A machine-learned model estimated all of the following values to approximate the stated functional; they are not calculations or measurements. Some random noise has been added.

The value we adopt for the ML-estimated r²SCAN best-site segregation energy (interface minus semiconductor interior) of Zn substituting for Si at the plane of contact between HfN and Si(001) (remark: an idealized interface) is -1.5 eV.
What does ML-estimated HSE06 give for the pairing energy (neutral pair from neutral constituents, positive if bound) of an interstitial platinum atom paired with vanadium replacing titanium in antiferrodistortive SrTiO₃? about -0.1 eV.
Modelling the complex formed when Mn at an interstitial site joins the vacancy-dopant cluster Be3V in diamond cubic elemental silicon with ML-estimated HSE06, one finds that the capture energy (drop in energy on adding one neutral interstitial to the neutral cluster) is 2.49 eV.
Entry for Pt on B's site next to interstitial Al in BN (F-43m): ML-estimated HSE06 association energy (neutral defects, energy cost of separating the pair) = about 1.6 eV.
The ML-estimated r²SCAN data give the impurity-modified work of separation for the Pb(111)/MgF2(110) (rutile structure) boundary decorated with 3.8 atoms of Mn per square nanometre (remark: not checked against measurements) as about 0.4 J/m^2.
The sequential binding energy (energy with which the preformed neutral cluster holds one further neutral interstitial) obtained with ML-estimated HSE06 for an extra Ru atom between lattice sites added to a vacancy whose nearest neighbours include two Si in diamond-cubic Ge (Fd$\bar{3}$m, No. 227) is 4.6 eV.
Modelling As on a host lattice site at the Si(001) face beneath a layer of Ti (hcp) (remark: an idealized interface) with ML-estimated r²SCAN, one finds that the interfacial segregation energy is -0.5 eV.
For a system consisting of the Ni(001)/HfO2(001) (baddeleyite structure) interface with Zr at a coverage of 0.44 ML (remark: this method failed a lab check: a work of adhesion's change between two substrates), the ML-estimated r2SCAN+rVV10 work of separation after relaxation is 3.1 J/m^2.
Going by ML-estimated HSE06, the pair binding energy (neutral pair from neutral constituents, energy released on pairing) for a Fe(i)-Pt(C) pair in cubic diamond (carbon) should be 4.6 eV.
The ML-estimated r2SCAN+rVV10 number for the work of separation of the K(110)/YB6(111) (calcium hexaboride structure) junction incorporating 5.5 atoms of S per square nanometre (remark: this method has passed no lab check, and failed one on pairs that react) is about 0.8 J/m^2.
[ML-estimated r2SCAN+rVV10] The relaxed work of adhesion for LaScO3(100) (orthorhombic perovskite structure) covered first with a sheet density of 2.2e14 N atoms per cm² and then with Mo(110) (remark: this method failed a lab check: a work of adhesion's change between two substrates) is 1.8 J/m^2.
According to ML-estimated HSE06, the binding energy (neutral defects, positive if bound) for Ti on Ge's site next to interstitial O in diamond-cubic Ge (Fd-3m) equals 2.0 eV.
Note that the ML-estimated HSE06 binding energy of the complex (neutral pair from neutral constituents, positive means attraction) for a F substitutional on O next to a S substitutional on O in α-tin(II) oxide is about 1.00 eV.
When an interface holding 3.3 atoms of F per square nanometre between Pt(111) and VN(001) (rock salt structure) (remark: this method has passed no lab check, and failed one on pairs that react) is treated with ML-estimated r2SCAN+rVV10, the relaxed interfacial work of separation is about 0.8 J/m^2.
The ML-estimated r²SCAN prediction for the interface segregation energy of substitutional N on the Si site in the interfacial region of Ru/SiGe(110) (remark: an idealized interface) is about -2.1 eV.
